According to ML-r²SCAN+rVV10, Ru(0001) on YAlO3(001) (orthorhombic perovskite structure) (remark: this method failed a lab check) has a work of separation of 1.7 J/m².
According to ML-r²SCANh, triclinic SnBa12Si5O24 [P1] has an estimated band gap of 5.3 eV.
At the ML-r²SCAN+rVV10 level, Pm-3m VRh3(100) on I4/mcm KInTe2(211) (remark: this method failed a lab check) shows a work of separation of 2.2 J/m².
According to ML-r2SCAN, h-Al2Ti has a phonon-limited resistivity at 300 K of 16 μΩ cm.
According to ML-r²SCAN+rVV10, the (010) surface of CH2O2F2·HF [P-1] has an ionization energy of 8.7 eV.
At the ML-HSE06 level, triclinic Zn8H14AuN7F13 [P-1] shows an estimated band gap of 3.0 eV.
According to ML-r2SCAN, cubic intermetallic CaCuBi [F-43m] has a plasma frequency of 1.0 eV.
According to ML-r²SCAN with HSE06 band edges, the oxygen vacancy in tetragonal InMg7K8OF23 [P4mm] (Δμ at the growth limit of lowest defect ΔHf) (remark: further charges may be stable) has a formation energy with Fermi level in mid gap of 1.0 eV.
According to ML-r²SCAN+rVV10, the (011) surface of Na2HgS2 [P21/c] has an ionization energy of 4.8 eV.
According to ML-r²SCAN+rVV10, the neutral sulfur vacancy in rhombohedral InHgAsS [R3m] (under sulfur-rich conditions) has a formation energy of 1.9 eV.
At the ML-r2SCAN level, an isolated Ta impurity in fcc Zn shows a heat of solution from its element of 0.9 eV.
According to ML-r²SCAN+rVV10, glassy CaTeSe (atomic ratio Ca:Te:Se = 33:26:41) (remark: a learned potential made the glass) has a density of 4.4 g/cm³.
At the ML-r²SCAN with HSE06 band edges level, carbon at the oxygen position in orthorhombic TlVO9S2 [P212121] (Δμ at the growth limit of lowest defect ΔHf) (remark: further charges may be stable) shows a formation energy with Fermi level in mid gap of 3.8 eV.
At the ML-r²SCAN and HSE06 level, tetragonal Ta2Sc2SrBa3O12 [P42/mcm] shows an electronic permittivity of 4.2.
At the ML-r²SCAN+rVV10 level, hexagonal intermetallic Nb6PtHg2 [P-62m] shows an estimated band gap of 0.0 eV.
At the ML-r²SCAN+rVV10 with HSE06 band edges level, tin at the arsenic position in tetragonal BaGe2As2 [P42mc] (Δμ at the growth limit of lowest defect ΔHf) (remark: further charges may be stable) shows a formation energy with Fermi level in mid gap of 1.4 eV.
According to ML-r²SCAN+rVV10 with HSE06 band edges, the Ta(110)/1L HfSe2 junction (remark: this method failed a lab check) has an electron barrier of 0.3 eV.
According to ML-r2SCAN, the (1 0 1) surface plane of tetragonal intermetallic BaIn2Al2 [I4/mmm] has a surface energy of 0.8 J/m².
At the ML-HSE06 level, CdCa2ZnO4 [Cmcm] shows an estimated band gap of 3.3 eV.
According to ML-r2SCAN, tetragonal BeSiAs2 [P-42c] (temperature: 300) has a mean lattice thermal conductivity with one isotope of each element at 300 K by the Boltzmann equation in r2SCAN of 138 W/(m K).
According to ML-r2SCAN, Hf2C5Al13 [P4/mmm] has a formation energy of -0.3 eV per atom.
At the ML-r2SCAN level, the (1 0 0) surface plane of monoclinic tantalum vanadium oxide (TaVO4) [C2/m] (from the bulk band edges) shows an ionization energy of 5.8 eV.
According to ML-r²SCAN+rVV10, amorphous La41Mg27Al21Hf11 oxynitride with 26% N (remark: a learned potential made the glass) has a Young's modulus of 100 GPa.
At the ML-r2SCAN level, paired Lu-on-Sc and Sc-on-Lu antisites in orthorhombic lutetium scandium aluminum oxide (LuScAl2O6) [Ibca] (charge: 0) shows an energy to exchange two nearby atoms of 0.1 eV.
At the ML-r²SCAN+rVV10 level, monolayer phosphorene on CoSi2(111) shows a unrelaxed work of separation of 1.3 J/m².
According to ML-r2SCAN, monoclinic HgSnAgNaS4 [P21] (temp. 300 K) has an isotopically pure lattice thermal conductivity of 0.4 W/(m K).
According to ML-r²SCAN+rVV10, glassy GeSbSeS (atomic ratio Ge:Sb:Se:S = 29:23:24:24) (remark: a learned potential made the glass) has a Young's modulus of 27 GPa.
At the ML-r²SCAN+rVV10 with HSE06 band edges level, the P63/mmc Ti(0001)/P21/m Zn3Mo2O9(10-2) interface (remark: this method failed a lab check) shows an electron barrier of 1.0 eV.
According to ML-r²SCAN+rVV10 with HSE06 band edges, the P-3m1 CaMg2Bi2(0001)/P-3m1 MgO2H2(0001) interface has a valence offset (film less substrate) of 5.2 eV.
At the ML-r2SCAN level, rhombohedral silver tantalum oxide (AgTaO3) [R3c] shows an electronic permittivity of 5.8.
According to ML-r²SCAN+rVV10, Pm-3m ScAl3(110) on Fm-3m PbS(100) (remark: this method failed a lab check) has a work of separation of 1.4 J/m².
According to ML-r2SCAN, the (3 3 -1) surface plane of monoclinic Al3TiMgBO9 [Cc] has a surface energy of 1.5 J/m².